amorphous Ge44Ga56 | ML-r2SCAN+D3 (remark: a learned potential made the glass) | formation energy -0.35 eV per atom